ML-r²SCAN gives ScVO3 (No. 221) a formation energy per atom of -3.04 eV per atom.

ML-r²SCAN predicts that Ca2ZrPt3Ta4 (No. 115) has a formation energy per atom of -0.53 eV per atom.

ML-r²SCAN+rVV10 gives SnTeH10N2Cl12 (No. 2) a formation energy per atom of -0.79 eV per atom.

ML-r²SCAN predicts that Sc2RuPt3Si4 (Cm) has a formation energy per atom of -1.03 eV per atom.

ML-r²SCAN predicts that ordered Zr1.5Ti0.5Sr (No. 123) has a formation energy per atom of 0.16 eV per atom.

ML-r²SCAN gives K2GeO3 (Cc) a formation energy per atom of -1.92 eV per atom.

ML-r²SCAN predicts that CaAlF5 (calcium pentafluoroaluminate) (No. 71) has a formation energy per atom of -3.90 eV per atom.

ML-r²SCAN predicts that Mg2RuCu (Fm-3m) has a formation energy per atom of 0.03 eV per atom.

ML-r²SCAN+rVV10 gives C14H16ClNO2 (P21) a formation energy per atom of -0.18 eV per atom.

ML-r²SCAN predicts that Ta2NbCr2Mo3 (No. 160) has a formation energy per atom of -0.01 eV per atom.

ML-r²SCAN gives Rb2Mn2PdS4 (No. 12) a formation energy per atom of -1.10 eV per atom.

ML-r²SCAN+rVV10 gives Li2Ca2PaPbBr12 (No. 164) a formation energy per atom of -1.80 eV per atom.